# Estimates from a network trained on simulations for materials that may not exist (not first-principles results)

Task: estimate the ML-r2SCAN result for Ca2Zr8Cu6Si5Pt5 [P3m1, #156].
Answer: estimated electronic band gap 0.00 eV

Q: What does ML-r²SCAN+rVV10 with HSE06 band edges give for Ti_{Ga} in ordered Ga0.875Al0.125Sb [F-43m, #216] (at the defect's most favorable μ limit) (remark: further charges may be stable)?
A: The formation energy (E_F = E_g/2) is 1.84 eV.

Q: What does ML-r²SCAN with hybrid band edges give for a GaN channel with an a-Si0.8Ta0.2O2.1 dielectric (remark: a learned potential made the glass; this method failed a lab check)?
A: The CBO (Si0.8Ta0.2O2.1 relative to GaN) is 2.84 eV.

Q: What does ML-r²SCAN+rVV10 give for the (120) surface of NaTlSb2S4 [P-1]?
A: The ionization potential is 5.03 eV.

Task: estimate the ML-HSE06 result for PaNbSO6 [P-31c].
Answer: estimated electronic band gap 1.57 eV

Q: What does ML-HSE06 give for PdIrMo2BiO11 [P4mm, #99]?
A: The estimated electronic band gap is 0.09 eV.

Q: What does ML-r²SCAN with hybrid band edges give for a Ge channel with an a-Al0.9Zn0.1O1.45 dielectric (remark: a learned potential made the glass; this method failed a lab check)?
A: The CBO (Al0.9Zn0.1O1.45 relative to Ge) is 2.48 eV.

Task: estimate the ML-r²SCAN+rVV10 with HSE06 band edges result for V on Zn's site in AgZnGaTe3 [Cm] (in the growth that favours it most) (remark: further charges may be stable).
Answer: formation energy (E_F = E_g/2) 1.14 eV

Q: What does ML-r²SCAN with HSE06 band edges give for Nb_{Zr} in ZrDy2CaO6 [P1, #1] (at the defect's most favorable μ limit) (remark: further charges may be stable)?
A: The formation energy (E_F = E_g/2) is -0.10 eV.

Q: What does ML-r2SCAN give for the interchange of one H atom and one C atom in C10H7O5W [P-1, #2] (charge: 0)?
A: The ΔE for site exchange of a nearby atom pair is 0.92 eV.

Q: What does ML-r2SCAN give for Si15BC16 [P3m1]?
A: The G is 187 GPa.

Q: What does an ML model of a dielectric-dependent hybrid+SOC give for Ba0.5Ca0.5Hf0.25Sn0.75O3/KTaO3 grown on NdScO3(001) (remark: this method failed a lab check)?
A: The CBO (KTaO3 relative to Ba0.5Ca0.5Hf0.25Sn0.75O3) is -1.02 eV.